compound  symmetry  theory  width of hyperbolic range [eV]
Ca2La5Y10Sb16Te  P4bm, #100  ML-r2SCAN+rVV10  0.000
NaCr2Te4  R-3m, #166  ML-r2SCAN+rVV10  0.008
Ti3Nb6Cu9SiAu2  P31m, #157  ML-r2SCAN meta-GGA  0.000
BaSr2Ga4Ni  P63/mmc, #194  ML-r2SCAN meta-GGA  0.000
IrHg2In10  Fmmm, #69  ML-r2SCAN meta-GGA  0.000
Nd2GaSe  Cmcm, #63  ML-r2SCAN+rVV10  0.000
SrZn43Ga7Au18  P4/n  ML-r2SCAN meta-GGA  0.000
NiPd4Al  Cmmm, #65  ML-r2SCAN meta-GGA  0.000
PtRh3Ga4  P4/mmm, #123  ML-r2SCAN meta-GGA  0.000
RuIr2Ga3  P1, #1  ML-r2SCAN meta-GGA  0.000
CaIn2Ag7Sn2Pt  Cmm2, #35  ML-r2SCAN meta-GGA  0.000
ZrPo  Pnma, #62  ML-r2SCAN meta-GGA  0.000
Mg2Ga2CuSb  P-3m1, #164  ML-r2SCAN meta-GGA  0.000
ScTeSe  Cmcm, #63  ML-r2SCAN+rVV10  1.069
Ca3Be2Si3  Cmcm, #63  ML-r2SCAN meta-GGA  0.050
Li2AcCu9  P4/mbm, #127  ML-r2SCAN meta-GGA  0.000
Zn2Cu6Ni3Ge  P63/mmc, #194  ML-r2SCAN meta-GGA  0.000
Y14Ge5As6S5  Cmcm, #63  ML-r2SCAN meta-GGA  0.013
Ga2VZn  Cmmm, #65  ML-r2SCAN meta-GGA  0.000
Y2ScSe3  Immm, #71  ML-r2SCAN+rVV10  0.000
Ir3AuCo4  I4/mmm, #139  ML-r2SCAN meta-GGA  0.000
Y4GaSbTe2  P2/m, #10  ML-r2SCAN+rVV10  0.000
V3Zn6Pt2Rh4Au3  P2/m, #10  ML-r2SCAN meta-GGA  0.000
TaNb8V7Ge14Sb2  P-62m, #189  ML-r2SCAN meta-GGA  0.000
YGaRu  Cmcm  ML-r2SCAN meta-GGA  0.000
ordered Cr2In0.5Ga0.5  Cmc21, #36  ML-r2SCAN meta-GGA  0.000
Hf4Cu5Ni2Pt3S3  P-3m1, #164  ML-r2SCAN meta-GGA  0.000
BaMgCu4Ge2  R-3m  ML-r2SCAN meta-GGA  0.000
SrLa2Er  R-3m  ML-r2SCAN meta-GGA  0.000
Y3IrPt2Al2Sn  Amm2, #38  ML-r2SCAN meta-GGA  0.000
Sn6Bi2Pd3Se4S3  C2/m, #12  ML-r2SCAN+rVV10  0.000
BaLa4Zr2  Cmmm, #65  ML-r2SCAN meta-GGA  0.000